formula & symmetry & method & maximum phonon frequency [cm-1] \\
\hline
Ac2Zr2O7 & Fd-3m & ML-r2SCAN meta-GGA & 738 \\
Mn2AlCr3S8 & No. 166 & ML-r2SCAN meta-GGA & 410 \\
Ag2Ni3F8 & No. 119 & ML-r2SCAN meta-GGA & 488 \\
CaNiF5 & No. 15 & ML-r2SCAN meta-GGA & 718 \\